Surrogate-model predictions

Task: estimate the estimated r2SCAN+rVV10 result for orthorhombic ZrSi (001) deposited on wolframite InNbO₄ (010) (remark: this method failed a lab check: work of separation).
Answer: work of separation 1.82 J/m²

Task: estimate the estimated r2SCAN+rVV10 result for hexagonal Zr (0001) deposited on tetragonal AgYTe₂ (101) (remark: this method failed a lab check: work of separation).
Answer: work of separation 1.94 J/m²

Q: What does estimated r2SCAN+rVV10 give for cubic Mo₃Ge (100) deposited on rhombohedral Sb₂Te₂Se (0001) (remark: this method failed a lab check: work of separation)?
A: The work of separation is 2.07 J/m².

Task: estimate the estimated r2SCAN+rVV10 result for cubic PbTe (110) deposited on tetragonal CuAlSe₂ (110).
Answer: work of separation 0.56 J/m²

Task: estimate the estimated r2SCAN+rVV10 result for I4/mcm Mo5Ge3(101) on P63/mmc Ru(0001).
Answer: work of separation 4.57 J/m²

Q: What does estimated r2SCAN+rVV10 give for Fd-3m LiGa(110) on R-3m RbErO2(10-14) (remark: this method failed a lab check: work of separation)?
A: The work of separation is 0.8 J/m².

Q: What does estimated r2SCAN+rVV10 give for tetragonal TiSb₂ (110) deposited on tetragonal SrCu₂O₂ (100) (remark: this method failed a lab check: work of separation)?
A: The work of separation is 1.1 J/m².

Q: What does estimated r2SCAN+rVV10 give for tetragonal Sn (100) deposited on tetragonal MgSiAs₂ (101) (remark: this method failed a lab check: work of separation)?
A: The work of separation is 0.88 J/m².

Task: estimate the estimated r2SCAN+rVV10 result for bcc Mo (110) deposited on rhombohedral RbSmSe₂ (10-11) (remark: this method failed a lab check: work of separation).
Answer: work of separation 1.2 J/m²

Task: estimate the estimated r2SCAN+rVV10 result for cubic LaRu₂ (100) deposited on hexagonal NbB₂ (0001).
Answer: work of separation 4.41 J/m²

Q: What does estimated r2SCAN+rVV10 give for hexagonal Tb (10-10) deposited on cubic ZrRu (100)?
A: The work of separation is 3.99 J/m².

Task: estimate the estimated r2SCAN+rVV10 result for orthorhombic ScSi (010) deposited on cubic RbI (110) (remark: this method failed a lab check: work of separation).
Answer: work of separation 0.35 J/m²

Q: What does estimated r2SCAN+rVV10 give for cubic Mo₃Si (110) deposited on fcc Pd (111)?
A: The work of separation is 4.72 J/m².

Task: estimate the estimated r2SCAN+rVV10 result for Al3Sc(111) on NbO(110) (niobium monoxide structure) (remark: this method has passed no lab check, and failed one on pairs that react).
Answer: work of separation 2.81 J/m²

Task: estimate the estimated r2SCAN+rVV10 result for orthorhombic Co₂Si (001) deposited on SiO₂ (001) (I-42d) (remark: this method failed a lab check: work of separation).
Answer: work of separation 1.86 J/m²

Task: estimate the estimated r2SCAN+rVV10 result for cubic LaSn₃ (110) deposited on hexagonal TaSi₂ (10-10).
Answer: work of separation 2.45 J/m²

Q: What does estimated r2SCAN+rVV10 give for tetragonal FePd (101) deposited on tetragonal Ba₂ZnN₂ (110) (remark: this method failed a lab check: work of separation)?
A: The work of separation is 1.57 J/m².

Q: What does estimated r2SCAN+rVV10 give for rhombohedral GeSb₂Te₄ (0001) deposited on cubic CdSe (111)A?
A: The work of separation is 0.29 J/m².

Q: What does estimated r2SCAN+rVV10 give for MAX-phase Ti₂AlN (0001) deposited on C15 YPt₂ (111)?
A: The work of separation is 4.77 J/m².

Task: estimate the estimated r2SCAN+rVV10 result for tetragonal RbAlF₄ (100) deposited on monoclinic BiVO₄ (11-1).
Answer: work of separation 0.57 J/m²

Q: What does estimated r2SCAN+rVV10 give for orthorhombic Ag₃Sn (001) deposited on bcc Li (100)?
A: The work of separation is 1.69 J/m².

Q: What does estimated r2SCAN+rVV10 give for hexagonal NiSb (0001) deposited on cubic Ge (111) (remark: this method failed a lab check: work of separation)?
A: The work of separation is 2.97 J/m².

Q: What does estimated r2SCAN+rVV10 give for orthorhombic V₂B₃ (111) deposited on monoclinic As₂Te₃ (100) (remark: this method failed a lab check: work of separation)?
A: The work of separation is 1.25 J/m².

Task: estimate the estimated r2SCAN+rVV10 result for cubic CoGa (111) deposited on trigonal BaZnO₂ (10-10) (remark: this method failed a lab check: work of separation).
Answer: work of separation 1.9 J/m²